Surrogate-model predictions

A defect pair of a Cl interstitial defect and Ga at a substitutional site in diamond (carbon) was studied in ML-predicted HSE06 hybrid DFT (remark: shallow levels aren't counted), where its transition level above valence band (-1/-2) equals 5.11 eV.

Within ML-predicted HSE06 hybrid DFT, a defect pair of a Cu interstitial defect and a Sn atom occupying a B lattice site in c-boron nitride (remark: shallow levels aren't counted) is found to have a transition level above valence band (+3/+2) of 0.34 eV.

A defect pair of a Mn interstitial defect and a Bi atom occupying a Si lattice site in 4H-carborundum was studied in ML-predicted HSE06 hybrid DFT (remark: shallow levels aren't counted), where its transition level above valence band (0/-1) equals 2.65 eV.

A defect pair of a K interstitial defect and a C atom occupying an Al lattice site in corundum (aluminium oxide) was studied in ML-predicted HSE06 hybrid DFT (remark: shallow levels aren't counted), where its transition level above valence band (+2/+1) equals 4.32 eV.